Approximate values from a learned model for possibly hypothetical materials (not calculations).

Task: estimate the ML-r2SCAN+U result for a (1$\bar{1}$0) slab of FeAlV$_2$O$_8$ in P$\bar{1}$.
Answer: ionisation energy 7.61 eV

Q: What does ML-r2SCAN give for the Re$_3$Mn–a-HfO$_2$ interface (remark: a learned potential made the glass)?
A: The work of adhesion W$_{ad}$ for rigid separation is 2.85 J/m^2.

Q: What does ML-HSE06 with spin–orbit coupling give for In$_{0.75}$Al$_{0.0625}$Ga$_{0.1875}$P/ZnS, coherently strained to (001)-oriented GaAs (remark: this method failed a lab check)?
A: The hole barrier from In$_{0.75}$Al$_{0.0625}$Ga$_{0.1875}$P into ZnS is 0.90 eV.

Task: estimate the ML-r2SCAN result for RhBiAs$_2$ in C2/m.
Answer: bare plasma frequency ω$_{pl}$ 3.62 eV

Q: What does ML-r2SCAN give for TiSiAlON glass (21.6 at.% Ti, 9.8 at.% Si, 6.4 at.% Al, 41.7 at.% O and 20.5 at.% N) (remark: a learned potential made the glass)?
A: The zero-frequency dielectric constant is 18.3.

Q: What does ML-r2SCAN+rVV10 give for monolayer MoSi2N4 on TaC(100)?
A: The work of adhesion W$_{adh}$ for rigid separation is 0.48 J/m^2.

Task: estimate the ML-r2SCAN result for a (11$\bar{2}$0) slab of La$_4$Zn$_6$CoIr in P6$_3$/mcm.
Answer: E$_{surf}$ 0.97 J/m^2

Task: estimate the ML-r2SCAN with HSE06 band edges result for AlGaN$_2$(10$\bar{1}$0) contacted by ScIn$_3$ (remark: this method failed a lab check).
Answer: electron Schottky barrier 1.44 eV

Task: estimate the ML-r2SCAN result for C$_{14}$H$_{17}$NO$_5$ in P2$_1$.
Answer: ΔE$_f$ -0.29 eV/atom

Q: What does ML-r2SCAN+rVV10 with HSE06 band edges give for antisite tellurium on the tin sublattice in α-SnTe (remark: further charges may be stable)?
A: The (+1/0) level relative to the valence band maximum is 0.07 eV.

Task: estimate the ML-r2SCAN result for Tm$_6$TcGeTe$_3$O$_{10}$ in P$\bar{3}$m1.
Answer: static relative permittivity 20.7

Task: estimate the ML-r2SCAN result for Sc3In3CuAu in Imm2.
Answer: average linear thermal expansivity at T = 300 K 13.1 ppm/K

Task: estimate the ML-HSE06+D3 result for Sc$_3$O$_2$(OH)$_4$F in P2$_1$/m.
Answer: predicted band gap 6.05 eV

Q: What does ML-r2SCAN+rVV10 give for scandium germanium zirconium oxide glass (Ge/(Sc+Ge+Zr) = 0.16, Zr/(Sc+Ge+Zr) = 0.14) (remark: a learned potential made the glass)?
A: The modulus of elasticity is 130 GPa.

Q: What does ML-r2SCAN+rVV10 give for the Cd(10$\bar{1}$0)/monolayer MoSSe (S side down) junction?
A: The work of adhesion W$_{adh}$ for rigid separation is 0.47 J/m^2.

Task: estimate the ML-r2SCAN+rVV10 result for Sc$_3$Bi$_2$Sb in Immm.
Answer: predicted band gap 0.00 eV

Task: estimate the ML-r2SCAN result for Ra$_3$Zn$_2$H$_8$ in R$\bar{3}$m.
Answer: predicted band gap 1.28 eV

Q: What does ML-HSE06 give for Li$_3$TaO$_4$ in P2/c?
A: The predicted band gap is 6.26 eV.

Task: estimate the ML model of the study of adsorption in HSE06+D4 (starting from r2SCAN's structures) result for a (110) slab of ZnSiAs$_2$ in I$\bar{4}$2d.
Answer: adsorption energy of oxygen from HSE06 with the D4 dispersion correction 0.25 eV

Q: What does ML-HSE06 give for Ge–Si–Sb–Se glass (13 at.% Ge, 14 at.% Si, 27 at.% Sb and 46 at.% Se) (remark: a learned potential made the glass)?
A: The predicted gap without tail states is 1.77 eV.

Task: estimate the ML-HSE06 with spin–orbit coupling result for GaAsSb (Sb content 31.25%)/AlAsSb (Sb content 62.5%), coherently strained to (110)-oriented GaP (remark: this method failed a lab check).
Answer: hole barrier from GaAs$_{0.6875}$Sb$_{0.3125}$ into AlAs$_{0.375}$Sb$_{0.625}$ 0.14 eV

Q: What does ML-r2SCAN give for MgZnGePtO$_6$ in P$\bar{1}$?
A: The rigidity modulus is 66 GPa.

Task: estimate the ML-r2SCAN result for BaZnO$_2$ in Pnma.
Answer: electronic part of the relative permittivity at the r²SCAN level 4.03

Task: estimate the ML-r2SCAN+rVV10 with HSE06 band edges result for orthorhombic perovskite-structured YAlO$_3$(010) covered by Pt(111).
Answer: electron Schottky barrier 4.62 eV